calcium yttrium nitride (Ca$_{3}$Y$_{2}$N$_{4}$) (C2/c) / ML-r2SCAN / heat of formation -1.29 eV atom⁻¹